{"compound": "hexagonal MoS₂(0001) contacted by Nb₂B₃(010)", "method": "ML-r2SCAN+rVV10 with HSE06 band edges", "remark": "this method failed a lab check", "hole Schottky barrier [eV]": 0.88}
{"compound": "Au2SrY", "space_group": "P4mm", "method": "ML-r²SCAN", "Im ε_inter at ħω = 1.25 eV": 17.1}